Within ML-r2SCAN, CrWO4 (P21/c) is found to have a shear modulus μ of 121 GPa.
Within ML-PBEsol, Ca5BaSi3 (P3m1) is found to have a shear modulus μ of 20 GPa.
Ca8Ta2C5S5 (P-3m1) was studied in ML-r2SCAN, where its shear modulus μ equals 51 GPa.
Within ML-r2SCAN, VPdCuAu (P4mm) is found to have a shear modulus μ of 52 GPa.